Formula  Symmetry  Theory  rms Fermi velocity ⟨v_F²⟩^(1/2) [×10⁵ m/s]
MnRh₃Ir  #18  ML-r²SCAN  2.47
SrRuZn₂Ga  #123  ML-r²SCAN  6.18
Ca₂IrP  #38  ML-r²SCAN  4.12
CuAu₂Sn₂  #127  ML-r²SCAN  9.6
Al₁₂V₈Co₃Pd₄Pt₉  #123  ML-r²SCAN  3.03
Ti₂In₂N  #164  ML-r²SCAN+rVV10  4.57
CaHf2AsP2  R-3m  ML-r²SCAN  7.18
ScHf₂Ir₄Pd  #166  ML-r²SCAN  4.66
LaY9Ta2  P4/mmm  ML-r²SCAN  2.22
Nb₂NiTeSr₄  #63  ML-r²SCAN+rVV10  2.80
Sc₅In₄Cu  #123  ML-r²SCAN  4.17
Hf₄Rh₂Cu₃  #164  ML-r²SCAN  3.36